Estimated by a model fitted to DFT

compound  space group  system  method  result
gallium arsenide (GaAs)  -  Fe_i-v_Ga pair  surrogate hybrid DFT (HSE06)  E_bind (v_Ga (q = -2) + Fe_i (q = +1) -> (v_Ga-Fe_i) (q = -1), positive means attraction) 1.58 eV
α-quartz silica  P3221, #154  Na_i-Nb_Si pair  estimated hybrid DFT (HSE06)  E_bind (Nb_Si (q = -1) + Na_i (q = -1) -> (Nb_Si-Na_i) (q = -2), positive means attraction) 0.47 eV
β-gallium oxide  -  B_Ga-Ag_Ga pair  ML-predicted hybrid DFT (HSE06)  E_bind (Fermi energy at the conduction band edge, positive means attraction) 0.43 eV
A-type lanthanum oxide  -  H_i-W_La pair  ML-estimated hybrid DFT (HSE06)  E_bind (W_La (q = 0) + H_i (q = -1) -> (W_La-H_i) (q = -1), positive means attraction) 0.64 eV
baddeleyite-type hafnium oxide  -  Ni_i-Cu_i pair  ML-hybrid DFT (HSE06)  E_bind (Cu_i (q = +2) + Ni_i (q = +1) -> (Cu_i-Ni_i) (q = +3), positive means attraction) -0.15 eV
α-Al2O3  R-3c  Ca on Al's site next to I on O's site  surrogate hybrid DFT (HSE06)  E_bind (Ca_Al (q = +1) + I_O (q = +2) -> (Ca_Al-I_O) (q = +3), positive means attraction) 1.91 eV
indium phosphide (InP)  -  O_i-Sb_In pair  ML-estimated hybrid DFT (HSE06)  E_bind (Sb_In (q = +1) + O_i (q = 0) -> (Sb_In-O_i) (q = +1), positive means attraction) 0.13 eV
bixbyite indium oxide  -  v_O-Br_O pair  ML-estimated hybrid DFT (HSE06)  E_bind (neutral pair from neutral constituents, positive means attraction) 0.2 eV
germanium (Ge)  -  K_i-Bi_Ge pair  ML-estimated hybrid DFT (HSE06)  E_bind (Bi_Ge (q = +1) + K_i (q = +1) -> (Bi_Ge-K_i) (q = +2), positive means attraction) -0.24 eV
IGZO (InGaZnO4)  P2/m, #10  v_Ga-Ti_Ga pair, chemically ordered alloy  surrogate hybrid DFT (HSE06)  E_bind (neutral pair from neutral constituents, positive means attraction) 2.03 eV
wurtzite AlN  P63mc  As on N's site next to Ba on Al's site  ML-predicted hybrid DFT (HSE06)  E_bind (As_N (q = +2) + Ba_Al (q = +1) -> (As_N-Ba_Al) (q = +3), positive means attraction) 2.35 eV
rutile GeO2  P42/mnm  In on Ge's site next to P on O's site  ML-estimated hybrid DFT (HSE06)  E_bind (Fermi energy at the conduction band edge, positive means attraction) -0.52 eV
tungstenite (tungsten disulfide)  P63/mmc, #194  Cu_i-Cl_S pair  ML-hybrid DFT (HSE06)  E_bind (Fermi energy at mid-gap, positive means attraction) -0.26 eV
tetragonal strontium titanate  I4/mcm, #140  Sn_Sr-Sc_Sr pair  surrogate hybrid DFT (HSE06)  E_bind (Sc_Sr (q = +1) + Sn_Sr (q = 0) -> (Sc_Sr-Sn_Sr) (q = +1), positive means attraction) 0.04 eV
cubic Y2O3  Ia-3  Mg on Y's site next to P on O's site  ML-estimated hybrid DFT (HSE06)  E_bind (Mg_Y (q = -1) + P_O (q = +1) -> (Mg_Y-P_O) (q = 0), positive means attraction) 1.22 eV
anatase titanium dioxide  -  Mg_Ti-F_O pair  ML-estimated hybrid DFT (HSE06)  E_bind (F_O (q = +1) + Mg_Ti (q = -2) -> (F_O-Mg_Ti) (q = -1), positive means attraction) 0.39 eV